Estimates for ideal, clean interfaces

P6322 Ni3N(11-21) on Fm-3m Pt(100) by estimated r2SCAN+rVV10 => work of separation 3.98 J/m²
Cmcm ZrSi2(001) on I41md TaP(001) by estimated r2SCAN+rVV10 => work of separation 3.99 J/m²
Nb3B2(111) (P4/mbm) on Zr2Ni(110) (I4/mcm) by estimated r2SCAN+rVV10 => work of separation 4.54 J/m²
Fd-3m LiZn(110) on P-6m2 NbN(10-10) by estimated r2SCAN+rVV10 => work of separation 2.06 J/m²
NdGa2(0001) (P6/mmm) on Cu3Au(110) (Pm-3m) by estimated r2SCAN+rVV10 => work of separation 2.94 J/m²
WC(10-10) (P-6m2) on TiSe2(0001) (P-3m1) by estimated r2SCAN+rVV10 => work of separation 0.41 J/m²
La2BiO2(101) (I4/mmm) on SmSI(0001) (R-3m) by estimated r2SCAN+rVV10 (remark: this method failed a lab check: work of separation) => work of separation 0.64 J/m²
I4/mmm In(110) on R3m GeTe(11-20) by estimated r2SCAN+rVV10 (remark: this method failed a lab check: work of separation) => work of separation 0.75 J/m²
Fe(110) (Im-3m) on SiC(110) (F-43m) by estimated r2SCAN+rVV10 (remark: this method failed a lab check: work of separation) => work of separation 3.98 J/m²
Na(100) (Im-3m) on ZrNi3(10-10) (P6_3/mmc) by estimated r2SCAN+rVV10 => work of separation 1.43 J/m²
In(101) on Zr-ended ZrB2(0001) (aluminium diboride structure) by estimated r2SCAN+rVV10 (remark: this method has passed no lab check, and failed one on pairs that react) => work of separation 3.03 J/m²
Na(110) bonded to CuAl2-structured Mo2B(101) by estimated r2SCAN+rVV10 (remark: this method has passed no lab check, and failed one on pairs that react) => work of separation 1.46 J/m²